Read every value below as a machine-learned estimate of what the stated method would give, not as a calculation or measurement. Some random noise has been added.

The pair binding energy for neutral pair from neutral constituents (energy released on pairing) for indium on the germanium site paired with nickel in an interstitial position in zinc-blende SiGe (chemically ordered alloy), according to estimated hybrid DFT (HSE06), is 1.74 eV.
The estimated DFT (r2SCAN) interfacial segregation energy for the Ta/SiGe(110) heterointerface hosting one Ti atom in an interstitial position (remark: an idealized interface) is -2.21 eV.
In estimated DFT (r2SCAN), the dopant segregation energy associated with an extra N atom between lattice sites at the interface of Si(111) with an overlayer of ErBi (remark: an idealized interface) is -3.5 eV.
Note that the estimated DFT (r2SCAN) relaxed separation work for the CoAl(110)/Mo-terminated Mo3Si(001) junction incorporating S at 7.7 atoms per nm² (remark: not checked against measurements) is about 1.51 J/m^2.
Turning to Sb substituting for Si sitting between the LaB6 film and the Si(001) surface (remark: an idealized interface), the estimated DFT (r2SCAN) dopant segregation energy (positive if the dopant prefers the semiconductor interior to every interface site) amounts to about -1.35 eV.
With estimated DFT (r2SCAN), the best-site segregation energy (interface minus semiconductor interior) for a substitutional Ga atom located at the Ge(001)/Y boundary (remark: an idealized interface) is about -0.8 eV.
With estimated DFT (r2SCAN), the dopant segregation energy for substitutional P at the junction of CaSi and SiGe(001) (remark: an idealized interface) is -1.7 eV.
Question: For Zn substituting for Ge at the interface between NiSi (MnP type) and Ge(110) (remark: an idealized interface), what is the dopant segregation energy (positive if the dopant prefers the semiconductor interior to every interface site) in estimated DFT (r2SCAN)? Answer: -0.5 eV.
System: the AgMg(110)/ZnTiO3(0001) junction incorporating O at 11.3 atoms per nm² (remark: not checked against measurements); functional: estimated DFT (r2SCAN); interfacial work of separation (both surfaces relaxed, impurity retained by the one that binds it more strongly): 0.83 J/m^2.
If estimated hybrid DFT (HSE06) is used for a complex of a nickel dopant on a lanthanum site and a hydrogen interstitial (Ni(La)–H(i)) in hexagonal La2O3 (P-3m1), the resulting binding energy (positive if they attract) (between neutral defects) is about 1.9 eV.
For the interface segregation energy (referenced to the dopant inside the semiconductor, negative if the best interface site attracts it) of Au at an interstitial site at the interface of Si(001) with an overlayer of TiNi2Ga (relaxed from COD 1522461) (remark: an idealized interface), estimated DFT (r2SCAN) yields -1.6 eV.
Estimated hybrid DFT (HSE06) puts the binding energy of the complex for neutral defects (positive if bound) for the ($\mathrm{C_{As}}$–$\mathrm{Se_{As}}$) defect complex in zinc-blende GaAs at about 1.3 eV.
